Rough figures, taken from calculations and perturbed at random.

Method: approximate r²SCAN+rVV10; property: W_sep; structure: a TiSb₂(112)/NaBiO₃(0001) junction (remark: this method failed a lab check: work of separation); value: 3.25 J m⁻².
Result for a substitutional Se impurity (Ge or Si site) at the Si₀.₅Ge₀.₅-on-Si(001) interface (1.69×10¹⁴/cm²) (remark: the alloy is an ordered stand-in), approximate DFT-HSE06 level, energy change on moving the impurity from bulk silicon to the interface: -0.02 eV.
Note on the interface between AlAs and the GaAs(001) substrate: band offset VBM(AlAs) − VBM(GaAs) with approximate DFT-r2SCAN is about -0.51 eV.
For P41212 TeO2(101) on R-3m Ba3V2O8(0001), the band offset CBM(TeO₂) − CBM(Ba₃V₂O₈) at the approximate r²SCAN+rVV10 with HSE06 band edges level of theory is about -0.9 eV.
The entry for the gallium impurity occupying silicon site 4 in plane 4, surrounded by 4 Si, at an amorphous Ti₀.₃₃Si₀.₆₇ contact on silicon (sample 1) records the approximate HSE06 with spin–orbit coupling E_seg relative to the bulk as -0.8 eV.
The table lists the approximate DFT-r2SCAN lowest energy found relative to the nearest-neighbour configuration for defects 4.14 Å apart in charge state +2 for the complex formed by fluorine replacing oxygen and fluorine replacing oxygen (F_O–F_O) in zircon-type HfSiO₄ as -0.2 eV.
For a Σ3(112) Ir GB with S inserted in cavity 1, approximate DFT-r2SCAN gives the segregation energy per defect as about -1.4 eV.
Note that the approximate DFT-r2SCAN (+2/+1) level relative to the valence band maximum for the complex formed by niobium replacing hafnium and a vacant oxygen site (Nb_Hf–Va_O) in baddeleyite-type HfO₂ is about 2.8 eV.
Q: What is the approximate DFT-HSE06 metastable (0/-1) level's depth below the conduction band minimum for the complex formed by gallium replacing silicon and phosphorus replacing silicon (Ga_Si–P_Si) in low quartz (SiO₂)? A: about 0.64 eV.
